Estimates, from a fitted model

For each compound: ML-estimated band gap [electron volts]; ML-estimated thermal conductivity [W/(m K)]; ML-estimated enthalpy of formation from the elements [eV/atom]; ML-estimated volume per atom [Å³]
Sr2HfTl6O13 (strontium hafnium thallium oxide): 2.17 1.39 -1.7 14.2
Ag4SbLi3Se7: 1.16 0.482 -0.49 23
Sr3Ni0.2Mn1.8WO9: 1.42 2.14 -2.7 12.3
Bi0.32Sb1.68Te0.5Se2.5: 0.43 0.70 -0.24 28
SrTb2Te4 (strontium terbium telluride): 1.45 1.13 -1.7 34
Ag2CuIn0.97Fe0.03F7: 3.25 1.00 -1.9 13.9
K6FeOs3Br21 (potassium iron osmium bromide): 1.62 0.67 -1.0 31
K2Sb2Se9Y2: 1.44 0.84 -1.1 29
V1.9P0.1O5: 2.16 3.46 -2.3 12.8
Sm0.32Nd0.68HO: 3.15 2.15 -2.4 13.7
YCBrO3: 5.61 3.37 -2.5 16.0
Na0.4Li0.6GdO2 (sodium lithium gadolinium oxide): 5.66 2.25 -3.1 13.4
K1.95Cs0.05P3 (potassium cesium phosphide): 1.38 1.52 -0.52 29
KSi2P2.97Sb0.03: 1.67 6.0 -0.47 23
Sn0.08Ge1.92Sb2Te2Se3: 0.74 0.54 -0.25 27
NiGeO3: 3.77 9.7 -1.7 9.8